Compound & Space group & Case & Method & Remark & Result \\
\hline
(Nb$_{2}$O$_{5}$)$_{0.695}$(TiO$_{2}$)$_{0.305}$ glass & - & - & ML-r2SCAN & a learned potential made the glass & static relative permittivity 25.6 \\
Pa-3 RuTe2(100) on F-43m TiNiSn(100) & - & - & ML-r2SCAN+rVV10 with HSE06 band edges & - & valence band step from the substrate to the film -0.47 eV \\
FeGe13Si17P & Pm & - & ML-HSE06 & - & predicted energy gap 0.21 eV \\
Ba$_{2}$NbWO$_{6}$ & Fm$\bar{3}$m & - & ML-r2SCAN+U & - & conduction-band effective mass 0.67 m₀ \\
DyCuW$_{2}$O$_{8}$ & P$\bar{1}$ & - & ML-r2SCAN and PBEsol & - & static ε$_{r}$ 16.9 \\
ordered MgS$_{0.5}$Se$_{0.5}$ & Cm & substitutional Li on the Mg site & ML-DD-RSH-CAM & further charges may be stable & (0/1−) CTL above the VBM 1.42 eV \\
Sr$_{4}$RhTaO$_{8}$ & Cmmm & Li interstitial & ML-HSE06 & further charges may be stable & (1+/0) CTL above the VBM 2.86 eV \\
Al$_{0.54}$La$_{0.42}$B$_{0.04}$O$_{1.091}$N$_{0.273}$ glass & - & - & ML-r2SCAN+rVV10 & a learned potential made the glass & formation energy E$_{f}$ -3.00 eV per atom \\
V$_{2}$Cr$_{10}$Ga$_{2}$GePt$_{9}$ & P$\bar{4}$m2 & - & ML-r2SCAN & - & modulus of elasticity in shear 82 GPa \\
Th$_{3}$Ga & Pm$\bar{3}$m & - & ML-r2SCAN & - & ħω_p 5.06 eV \\
La$_{2}$Ga$_{5}$Y$_{3}$(010) surface & Cmmm & - & ML-r2SCAN & - & surface energy γ 0.74 J/m2 \\
VPt in contact with CdTe(001) & - & - & ML-r2SCAN & - & γ$_{int}$ 1.10 J/m2 \\
Ba$_{3}$SrZrSn$_{3}$S$_{12}$ & Pna2$_{1}$ & - & ML-r2SCAN & - & static ε$_{r}$ 15.8 \\
hexagonal WSe$_{2}$(0001) with a rhombohedral CaSnF$_{6}$(01$\bar{1}$2) overlayer & - & - & ML-r2SCAN+rVV10 with HSE06 band edges & - & valence band step from the substrate to the film -6.15 eV \\
β-Al$_{0.75}$In$_{0.25}$GaO$_{3}$/β-AlGaO$_{3}$ heterojunction, (010) orientation, at the in-plane lattice constant of β-Al$_{0.25}$In$_{0.25}$Ga$_{1.5}$O$_{3}$ & - & - & an ML model of a dielectric-dependent hybrid + SOC & this method failed a lab check & conduction band step from the first layer to the second layer 0.53 eV \\
Hg$_{0.25}$Mg$_{0.75}$Se/Cd$_{0.4375}$Mg$_{0.5625}$Se$_{0.75}$Te$_{0.25}$ heterojunction, (001) orientation, at the in-plane lattice constant of ZnTe & - & - & ML-HSE06 + SOC & this method failed a lab check & valence band step from the second layer to the first layer -0.34 eV \\
Cu$_{2}$Ge$_{2}$O$_{5}$ & P2/m & neutral Cu-site vacancy, under copper-rich conditions & ML-r2SCAN & - & defect formation energy 0.19 eV \\
Na2CaSnO4 & I-42m & O vacancy & ML-HSE06 & further charges may be stable & (1+/0) CTL above the VBM 2.17 eV \\
N$_{2}$H$_{4}$O & P2$_{1}$/c & - & ML-r2SCAN+rVV10 & - & modulus of elasticity in shear 8.4 GPa \\
amorphous Ge63Al37 oxynitride with 40% N & - & - & ML-r2SCAN & a learned potential made the glass & predicted band gap including tail states 2.77 eV \\
HfMo$_{2}$ in contact with AlGaN$_{2}$(10$\bar{1}$0) & - & - & ML-r2SCAN & - & γ$_{int}$ 0.50 J/m2 \\
amorphous Si70Ti30 oxynitride with 50% N & - & - & ML-r2SCAN & a learned potential made the glass & static relative permittivity 10.8 \\
C$_{10}$H$_{18}$N$_{2}$O$_{7}$(11$\bar{3}$) surface & Pc & - & ML-r2SCAN+rVV10 & - & surface energy γ 0.27 J/m2 \\
monolayer MoSi2N4 on Bi(01-12) & - & - & ML-r2SCAN+rVV10 with HSE06 band edges & this method failed a lab check & Schottky barrier to the conduction band 0.38 eV \\